# Estimates from a network trained on simulations for materials that may not exist (not calculations)

Within ML-DFT-r2SCAN, the (11-24) surface of AgLiTa (P63/mmc) is found to have a work function φ of 3.7 eV.